formula, symmetry, functional, Δn
rhombohedral Sc2Te3SO15, "R-3c, rhombohedral", ML-r2SCAN, 0.052